The numbers that follow are not calculations or measurements: all are machine-learned estimates of what the specified method would give. Some random noise has been added.

For the Sn_Si substitutional defect at the boundary between silicon(100) and a film of iridium (fcc) (remark: an idealized interface), we find the ML-r2SCAN dopant segregation energy to be -0.5 eV.
Estimated dopant segregation energy for interstitial Hf at the interface that silicon(100) forms with a-CaO (remark: an idealized interface; a learned potential made the glass) (ML-r2SCAN): about -4.3 eV.
For the segregation energy per dopant atom of an extra S atom between lattice sites at the interface of silicon(111) with an overlayer of tungsten digermanide (MoSi2 type) (remark: an idealized interface), ML-r2SCAN yields about -2.46 eV.
The value we adopt for the ML-r2SCAN segregation energy per dopant atom of the Mn_i defect at the silicon(111) face beneath a layer of vanadium nitride (remark: an idealized interface) is -1.03 eV.
Note on a substitutional In atom at the interface of silicon(100) with an overlayer of La5Si3 (remark: an idealized interface): segregation energy per dopant atom with ML-r2SCAN is about -1.4 eV.
For As substituting for Si at the interface of Zr5Si3 (Mn5Si3 type) on silicon(111) (remark: an idealized interface), the interfacial segregation energy expected from ML-r2SCAN is -1.1 eV.
Here the dopant segregation energy (best interface site relative to the semiconductor interior, negative if the interface is preferred) for a substitutional In atom in the interfacial region of Rh3Se8 (relaxed from COD 9008145)/silicon(100) (remark: an idealized interface) is given by ML-r2SCAN as -1.92 eV.
Using ML-r2SCAN, we find that the segregation energy (dopant energy at the best interface site minus that inside the semiconductor) for an extra Sc atom between lattice sites in the interfacial region of zirconium digermanide/silicon(100) (remark: an idealized interface) is -2.2 eV.
The ML-r2SCAN functional places the segregation energy (minimum dopant energy over interface sites minus its energy within the semiconductor) for an interface between copper and silicon(110) containing an extra Ru atom between lattice sites (remark: an idealized interface) at -1.8 eV.
Going by ML-r2SCAN, the dopant segregation energy (positive if the dopant prefers the semiconductor interior to every interface site) for the C interstitial at the Ti2Pd3 (relaxed from COD 1522188)/silicon(100) interface (remark: an idealized interface) should be about -2.6 eV.
For an interstitial Hf atom at the junction of ZrMo2 and silicon(111) (remark: an idealized interface), we find the ML-r2SCAN segregation energy (energy change on moving the dopant from inside the semiconductor to its most stable interface site) to be about -2.53 eV.
